# Values estimated by a neural network for possibly hypothetical materials

ML-HSE06 gives a V<sub>Al</sub> center in Al<sub>2</sub>TeS<sub>2</sub> [Cc, #9] (remark: further charges may be stable) an E(0/-) - E<sub>VBM</sub> of 1.06 eV. ML-DD-RSH-CAM predicts that a Ti<sub>Al</sub> center in Ag<sub>2</sub>Al<sub>2</sub>SeS<sub>3</sub> [C2, #5] (remark: further charges may be stable) has an E(0/-) - E<sub>VBM</sub> of 2.76 eV. ML-HSE06 predicts that a Ba<sub>Zn</sub> center in CaZn<sub>2</sub>Sb<sub>2</sub> [P-3m1, #164] (remark: further charges may be stable) has an E(0/-) - E<sub>VBM</sub> of 0.58 eV. ML-r2SCAN with HSE06 band edges predicts that a Si<sub>N</sub> center in GaInN<sub>2</sub> [P3m1, #156] (remark: further charges may be stable) has an E(0/-) - E<sub>VBM</sub> of 1.15 eV.